Estimated by a model fitted to DFT

CoSi(110) [P2_13] deposited on FeNi3(110) [Pm-3m] by surrogate r2SCAN+rVV10 => interface separation energy 4.67 J/m2
SrSn(001) [Cmcm] deposited on Ga4GeO8(001) [C2/m] by surrogate r2SCAN+rVV10 (remark: this method failed a lab check: work of separation) => interface separation energy 1.33 J/m2